ML-r2SCAN predicts that Be15Al2Si15P32 (P-4, tetragonal) has an elastic shear modulus of 73 GPa. ML-r2SCAN gives GaGe3PO4F4 (R3, rhombohedral) an effective hole mass of 5 m_e. ML-r2SCAN predicts that Al and Hf on each other's sites in Al12HfO20 (I23) (charge: 0) has an energy cost of swapping two nearby atoms of 1.2 eV. ML-r2SCAN+rVV10 with HSE06 band edges gives the monoclinic SrGeO3 (10-1)/tetragonal Sr3SiO5 (110) heterojunction a VBO (SrGeO3 relative to Sr3SiO5) of -2.3 eV. ML-r2SCAN predicts that Ba3InTi2O9 (P-3m1) has a predicted band gap of 0.0 eV. ML-r2SCAN predicts that the AuCa/a-SiO2 interface (remark: a learned potential made the glass; this method failed a lab check) has a gate electrode EWF of 3.1 eV. ML-HSE06 gives Cu2ZrO3 (Cm, monoclinic) a predicted band gap of 2.9 eV. ML-r2SCAN gives TaV5Mn6 (Cmmm, orthorhombic) a predicted band gap of 0.0 eV. ML-r2SCAN+U gives Cu5MnSc6O13 (P-6m2, hexagonal) an electron band mass of 4 m_e. ML-HSE06 predicts that a C atom occupying an As lattice site (CAs) in SiAs2 (silicon diarsenide) (Pbam, orthorhombic) (remark: further charges may be stable) has a transition level ε(-1/0) measured from the VBM of 0.4 eV. ML-r2SCAN predicts that Ba10(PO4)6S (P-3) has an effective hole mass of 17 m_e. ML-r2SCAN+rVV10 gives K3PaSe4 (Cmmm, orthorhombic) a predicted band gap of 1.4 eV.